Machine-learning estimates, not calculations

formula & method & ideal work of separation [J m-2] \\
\hline
CrSb(10$\bar{1}$0) [P6$_3$/mmc] with a TaTe$_4$(100) [P4/mcc] overlayer & surrogate r²SCAN+rVV10 & 0.63 \\
Cr$_3$C$_2$(101) [Pnma] with a Fe(110) [Im$\bar{3}$m] overlayer & surrogate r²SCAN+rVV10 & 5.11 \\